# Learned estimates of DFT results for materials that may not exist

ML-HSE06 + SOC run on Al₀.₅₆₂₅Ga₀.₄₃₇₅As₀.₆₈₇₅Sb₀.₃₁₂₅/Al₀.₆₈₇₅Ga₀.₃₁₂₅As₀.₉₃₇₅P₀.₀₆₂₅ on InP(001) (remark: this method failed a lab check) finished: hole barrier from the first layer into the second = 0.30 eV
ML-r2SCAN meta-GGA run on Hf14Ru20Ga11 in I4/m finished: formation energy = -0.75 eV/atom
ML-r2SCAN+rVV10 run on Cu₃Au(111) on rock salt-structured VC(110) (remark: this method failed a lab check) finished: work of separation = 3.28 J/m²
ML-r2SCAN+rVV10 run on GaS₂TeY₄ in Pm3̄m, no. 221 finished: plasma frequency = 3.26 eV
ML-r2SCAN meta-GGA run on CuGa₂O₄ in Cmce, no. 64, (Cu_Ga + Ga_Cu) defect complex, charge: 0 finished: energy to exchange two nearby atoms = 0.85 eV
ML-r2SCAN meta-GGA run on amorphous Al59Si27La14 oxide (remark: a learned potential made the glass) finished: formation energy = -3.17 eV/atom
ML-r2SCAN meta-GGA run on BSiGaTiOx glass (B:Si:Ga:Ti = 59:27:9:5) (remark: a learned potential made the glass) finished: static dielectric constant = 4.22
ML-r2SCAN meta-GGA run on AlCr on amorphous SiO2 (remark: a learned potential made the glass) finished: unrelaxed work of separation = 0.69 J/m²
ML-r2SCAN meta-GGA run on Y2MgGeO6 in Pmc21 finished: hole mass = 4.0 m_e
ML-r2SCAN meta-GGA run on In₆Zn₅(100) surface in Immm, no. 71 finished: work function = 4.12 eV
ML-r2SCAN with HSE06 band edges run on TlBa2InO5 in Ima2, N on O's site, in the growth that favours it most (remark: further charges may be stable) finished: formation energy with Fermi level in mid gap = 3.69 eV
ML-r2SCAN meta-GGA run on Al–Hf–Si glass (9 at.% Al, 8 at.% Hf and 83 at.% Si) (remark: a learned potential made the glass) finished: density = 4.52 g/cm³
ML-HSE06 hybrid DFT run on Sc3AsTe3 in I4132 finished: predicted band gap = 0.00 eV
ML-r2SCAN with HSE06 band edges run on β-Ga₂O₃(010)–TiZn₂ interface (remark: this method failed a lab check) finished: electron barrier = 0.16 eV
ML-r2SCAN+rVV10 run on K(110) on fluorite-structured BaF₂(111) (remark: this method failed a lab check) finished: work of separation = 0.19 J/m²
ML-r2SCAN+rVV10 run on Si–Se–S glass (11 at.% Si, 38 at.% Se and 51 at.% S) (remark: a learned potential made the glass) finished: Young's modulus = 10.6 GPa